Estimates for ideal, clean interfaces

At the ML-estimated r2SCAN+rVV10 level, F-43m NiMnSb(110) on Pa-3 CuS2(100) shows a work of separation of 1.8 J/m².
At the ML-estimated r2SCAN+rVV10 level, Im-3m Li(100) on Cmcm HfSi2(001) shows a work of separation of 1.9 J/m².
According to ML-estimated r2SCAN+rVV10, NiSb(10-10) [P63/mmc] grown on K3P(10-10) [P63/mmc] (remark: this method failed a lab check: work of separation) has a work of separation of 0.8 J/m².
According to ML-estimated r2SCAN+rVV10, Fm-3m Rb2Te(110) on R-3m RbHoO2(0001) has a work of separation of 0.2 J/m².